Machine-learning estimates, not calculations

Formula	Functional	Remark	Work of separation [J m-2]
BaTiO$_3$(11-20) [R3m] covered by Sr$_3$GeO(100) [Pnma]	estimated r2SCAN+rVV10	-	1.04
AlAs(110) [F-43m] covered by Ga$_2$Se$_3$(010) [Cc]	estimated r2SCAN+rVV10	-	1.34
LaInO$_3$(100) [Pnma] covered by CaAg(001) [Cmcm]	estimated r2SCAN+rVV10	this method failed a lab check: work of separation	1.72
PbBrF(001) [P4/nmm] covered by CaTe(100) [Fm-3m]	estimated r2SCAN+rVV10	-	0.24